Machine-learning estimates for known or invented materials:

| compound | space group | case | method | remark | result |
|---|---|---|---|---|---|
| amorphous Si47C25N22Ta6 at 2.191 g/cm³ | - | - | ML-r2SCAN+rVV10 | a learned potential made the glass | formation energy -0.2 eV/atom |
| C23H32S6 | P1 | - | ML-r2SCAN+rVV10 | - | mean electron mass 6 m_e |
| interface of GaAsP (P content 12.5%) with AlGaAs (Al content 93.75%) on a (001) In0.5Ga0.5P substrate | - | - | ML-HSE06 + spin-orbit coupling | this method failed a lab check | electron barrier from the first layer into the second 0.1 eV |
| Na13Li | C2/m | (100) surface | ML-r²SCAN | - | surface energy 0.2 J/m2 |
| Mo2ReO6 | P42/mnm | - | ML-r²SCAN | - | energy of formation -1.9 eV/atom |
| YScPdCu | F-43m | - | ML-r²SCAN | - | energy of formation -0.5 eV/atom |
| Li2ZrTa10In3Os12 | Immm | - | ML-r²SCAN | - | shear modulus 117 GPa |
| interface of GaAs with AlGaAs (Al content 18.75%) on a (110) In0.25Ga0.75As substrate | - | - | ML-HSE06 + spin-orbit coupling | this method failed a lab check | electron barrier from the first layer into the second 0.1 eV |
| a-Hf0.6Ge0.4O2 gate dielectric on ML WSe2 | - | - | ML-r2SCAN with hybrid band edges | a learned potential made the glass; this method failed a lab check | electron barrier 0.9 eV |
| Hf6CSe2 | P21/c | - | ML-r²SCAN | - | plasma frequency 2.0 eV |
| V3Si2O6(OH)2·2H2O | Cc | - | ML-r²SCAN | - | shear modulus 43 GPa |
| (021) MgCl2 surface | Pbca | - | ML-r²SCAN | - | surface energy 0.3 J/m2 |